These calculated values have been blurred a little, so none is exact

alpha-Al2O3 (space group R-3c), F on O's site next to a vacancy of Al
functional: approximate HSE
trap level E$_t$ − E$_v$ (-1/-2): 1.41 eV

monoclinic Ga$_2$O$_3$, gallium-site lithium complexed with oxygen-site fluorine
functional: approximate HSE
trap level E$_t$ − E$_v$ (+2/+1): 0.17 eV

c-BAs, boron vacancy complexed with arsenic-site silicon
functional: approximate HSE
trap level E$_t$ − E$_v$ (-1/-2): 1.27 eV

rock-salt MgO, hydrogen at an interstitial site complexed with oxygen-site nitrogen
functional: approximate HSE
trap level E$_t$ − E$_v$ (0/-2): 6.52 eV

monoclinic HfO$_2$ (space group P2$_1$/c, no. 14), hafnium-site yttrium complexed with oxygen-site carbon
functional: approximate HSE
remark: C_O–Y_Hf(+5) has rearranged away from the named sites; C_O–Y_Hf(+5) may not be converged
trap level E$_t$ − E$_v$ (+5/+3): 2.22 eV

c-Si, substitutional tin dopant complexed with a substitutional selenium dopant
functional: approximate HSE
trap level E$_t$ − E$_v$ (+1/0): 1.31 eV

4H-SiC, silicon vacancy complexed with carbon-site boron
functional: approximate HSE
remark: B_C–v_Si(0) can rearrange into a lower defect; B_C–v_Si(-1) can rearrange into a lower defect; B_C–v_Si can rearrange into a lower defect
trap level E$_t$ − E$_v$ (0/-1): 1.22 eV

β-Si$_3$N$_4$, oxygen at an interstitial site complexed with silicon-site phosphorus
functional: approximate HSE
trap level E$_t$ − E$_v$ (0/-1): 1.46 eV

cubic Sc2O3 (space group Ia-3), N on O's site next to N on O's site
functional: approximate HSE
trap level E$_t$ − E$_v$ (+3/+2): 1.96 eV

wurtzite ZnO (space group P63mc), Ga on Zn's site next to a vacancy of Zn
functional: approximate HSE
trap level E$_t$ − E$_v$ (+1/0): -0.1 eV

cubic In$_2$O$_3$, indium-site calcium
functional: approximate HSE
trap level E$_t$ − E$_v$ (0/-1): 0.58 eV

2H-AlN, aluminum-site hafnium complexed with aluminum-site boron
functional: approximate HSE
trap level E$_t$ − E$_v$ (0/-1): 5.05 eV

zinc-blende InP (space group F-43m), Cd on In's site next to a vacancy of In
functional: approximate HSE
remark: Cd_In–v_In(0) can rearrange into a lower defect; the host may rearrange around Cd_In–v_In(0); Cd_In–v_In can rearrange into a lower defect
trap level E$_t$ − E$_v$ (0/-3): 0.73 eV

h-BN, nitrogen vacancy complexed with boron-site magnesium
functional: approximate HSE
trap level E$_t$ − E$_v$ (-1/-2): 6.21 eV

alpha-quartz SiO$_2$ (space group P3$_2$21, no. 154), hydrogen at an interstitial site complexed with silicon-site tin
functional: approximate HSE
trap level E$_t$ − E$_v$ (+1/0): 4.56 eV

wurtzite BeO (space group P6$_3$mc, no. 186), hydrogen at an interstitial site complexed with hydrogen at an interstitial site
functional: approximate HSE
trap level E$_t$ − E$_v$ (0/-2): 7.01 eV

2H-WSe$_2$, tungsten vacancy complexed with selenium-site phosphorus
functional: approximate HSE
remark: P_Se–v_W can rearrange into a lower defect
trap level E$_t$ − E$_v$ (-1/-2): 0.78 eV

rutile GeO2 (space group P42/mnm), As on Ge's site next to As on Ge's site
functional: approximate HSE
remark: at or just beyond a band edge in HSE06
trap level E$_t$ − E$_v$ (0/-2): 3.67 eV

CaF2 (space group Fm-3m), La on Ca's site next to La on Ca's site
functional: approximate HSE
trap level E$_t$ − E$_v$ (+1/0): 7.85 eV

zinc-blende GaAs (space group F$\bar{4}$3m, no. 216), gallium on the arsenic site complexed with gallium-site boron
functional: approximate HSE
remark: B_Ga–Ga_As can rearrange into a lower defect; at or just beyond a band edge in HSE06
trap level E$_t$ − E$_v$ (+2/+1): -0.75 eV

rutile TiO$_2$, oxygen vacancy complexed with oxygen-site fluorine
functional: approximate HSE
remark: sensitive to the host's soft mode; F_O–v_O(+3) may not be converged
trap level E$_t$ − E$_v$ (+3/+1): 3.46 eV

molybdenite (MoS$_2$) (space group P6$_3$/mmc, no. 194), molybdenum vacancy complexed with sulfur-site phosphorus
functional: approximate HSE
remark: P_S–v_Mo(0) can rearrange into a lower defect; P_S–v_Mo(-1) can rearrange into a lower defect; P_S–v_Mo can rearrange into a lower defect
trap level E$_t$ − E$_v$ (0/-1): 0.3 eV

ZrSiO4 (space group I41/amd), Al on Si's site next to P on Si's site
functional: approximate HSE
trap level E$_t$ − E$_v$ (0/-2): 5.66 eV

m-ZrO$_2$, zirconium-site germanium complexed with zirconium-site germanium
functional: approximate HSE
trap level E$_t$ − E$_v$ (-2/-4): 4.5 eV

ordered Hf$_{0.5}$Zr$_{0.5}$O$_2$ (space group Pc, no. 7), hafnium-site tantalum complexed with zirconium-site aluminum, ordered arrangement of the alloy atoms
functional: approximate HSE
trap level E$_t$ − E$_v$ (-1/-2): 5.18 eV

sphalerite ZnSe, zinc–selenium divacancy
functional: approximate HSE
remark: the host may rearrange around v_Se–v_Zn(+2)
trap level E$_t$ − E$_v$ (+2/+1): 0.26 eV

wurtzite GaN (space group P63mc), P on N's site next to interstitial N
functional: approximate HSE
trap level E$_t$ − E$_v$ (0/-1): 2.4 eV